Output of a DFT surrogate for real and hypothetical materials

Task: estimate the ML-r²SCAN+U result for MgGa2SnO6 in Ima2.
Answer: bulk elastic modulus 160 GPa

Task: estimate the ML-r²SCAN+rVV10 result for a-Ag–Si–Te (29 at.% Ag, 65 at.% Si and 6 at.% Te) (remark: a learned potential made the glass).
Answer: Young's modulus (Y) 77 GPa

Q: What does ML-r²SCAN+rVV10 give for tantalum disilicide (10−11) covered by zirconium(0001) (remark: this method failed a lab check)?
A: The work of separation is 4.02 J/m².

Task: estimate the ML-r2SCAN result for KSbO(OH)4 in P-1.
Answer: bulk elastic modulus 34.1 GPa

Q: What does ML-r²SCAN with HSE06 band edges give for silicon(001) contacted by ScCo, with Al segregation (remark: this method failed a lab check)?
A: The Φ_Bn is 0.25 eV.

Task: estimate the ML-r2SCAN result for a dilute solid solution of tungsten in Ni in Im-3m.
Answer: ΔH_sol (elemental solute reference) 0.05 eV

Q: What does ML-r2SCAN give for a-Si-Ca-B-O-N (cation ratio Si:Ca:B = 82:11:7, N/(N+O) = 0.35) (remark: a learned potential made the glass)?
A: The static relative permittivity is 6.37.

Task: estimate the ML-r2SCAN result for LiAuF6 in R-3.
Answer: electronic dielectric constant 2.82

Q: What does ML-r²SCAN+rVV10 give for a-Al-La-Y-B-O-N (cation ratio Al:La:Y:B = 44:23:21:12, N/(N+O) = 0.14) (remark: a learned potential made the glass)?
A: The formation energy per atom is -3.13 eV atom⁻¹.

Q: What does ML-r²SCAN with HSE06's shift give for amorphous W52Si28Sn20 oxide (remark: a learned potential made the glass; this method failed a lab check)?
A: The predicted Tauc gap is 4.18 eV.

Q: What does ML-r²SCAN+rVV10 give for CsNaCuAs in P1 (at 300 K)?
A: The κ_L (isotopically pure) is 0.81 W/m-K.

Q: What does ML-r²SCAN on a learned potential's paths give for migration of the copper vacancy in Cu2CdSiTeSe3 in Cm (ion charge: 1, path: the easiest)?
A: The activation energy for migration is 0.79 eV.